Estimates for ideal, clean interfaces

We ran ML-r²SCAN+rVV10 on I4/mmm Sr4As2O(001) covered by P-43m Cu3NbS4(100) and found that its ideal work of separation (W_sep) is 1.07 J m-2.

We ran ML-r²SCAN+rVV10 on Pbcn W2C(010) covered by Fm-3m Cu(100) and found that its ideal work of separation (W_sep) is 3.79 J m-2.

When P4/mmm TiAl(001) covered by I4/mcm Zr2Ni(110) is calculated with ML-r²SCAN+rVV10, the ideal work of separation (W_sep) is 3.69 J m-2.

We ran ML-r²SCAN+rVV10 on Pm-3m Ti3AlC(100) on P21/c As2Se3(010) (remark: this method failed a lab check: work of separation) and found that its ideal work of separation (W_sep) is 2.46 J m-2.

We ran ML-r²SCAN+rVV10 on I4/mmm Pr2O2Te(103) covered by P2_1/m MoTe2(001) (remark: this method failed a lab check: work of separation) and found that its ideal work of separation (W_sep) is 0.44 J m-2.

We ran ML-r²SCAN+rVV10 on the Ti-terminated Ti2AlN(0001)–RuAl(110) interface (remark: this method has passed no lab check, and failed one on pairs that react) and found that its separation work is 5.39 J m-2.

We ran ML-r²SCAN+rVV10 on I-42m NiSi3P4(102) covered by R3c BiAlO3(11-20) and found that its ideal work of separation (W_sep) is 1.98 J m-2.

When P63/mmc Os(10-11) on Fm-3m K2SiF6(111) is calculated with ML-r²SCAN+rVV10 (remark: this method failed a lab check: work of separation), the ideal work of separation (W_sep) is 0.38 J m-2.

We ran ML-r²SCAN+rVV10 on P2_1/m TaSe3(001) covered by Fm-3m TiN(100) and found that its ideal work of separation (W_sep) is 1.01 J m-2.

When I4/mmm Na4OI2(001) covered by P6_3/m PrBr3(11-20) is calculated with ML-r²SCAN+rVV10, the ideal work of separation (W_sep) is 0.16 J m-2.

We ran ML-r²SCAN+rVV10 on P-3m1 BaMg2Sb2(10-11) covered by R-3c Ni3C(01-12) (remark: this method failed a lab check: work of separation) and found that its ideal work of separation (W_sep) is 2.25 J m-2.

When R-3c Al2O3(0001) covered by Fd-3m YRh2(111) is calculated with ML-r²SCAN+rVV10 (remark: this method failed a lab check: work of separation), the ideal work of separation (W_sep) is 2.43 J m-2.